Neural-network predictions (not simulated directly):

ML-DFT (LDA) run on Mg3YZr2 (space group I4/mmm) finished: bulk modulus B0 = 60 GPa
ML-DFT-r2SCAN run on CoMnRuTa (space group F-43m) finished: bulk modulus B0 = 218 GPa
ML-DFT-r2SCAN run on Sr2Mg3 (space group I41/acd) finished: bulk modulus B0 = 23 GPa
ML-DFT-r2SCAN run on GaGe2Pt6 (space group R3) finished: bulk modulus B0 = 189 GPa
ML-DFT-r2SCAN run on ordered Hg0.625Cd0.125Zn0.25S (space group P-42m) finished: bulk modulus B0 = 63 GPa
ML-r²SCAN+U run on CsCaCoF6 (space group F-43m) finished: bulk modulus B0 = 58 GPa
ML-DFT-r2SCAN run on O32PbTi15 (space group P-4m2) finished: bulk modulus B0 = 189 GPa
ML-DFT-r2SCAN run on Be2InLiS4 (space group Pmm2) finished: bulk modulus B0 = 66 GPa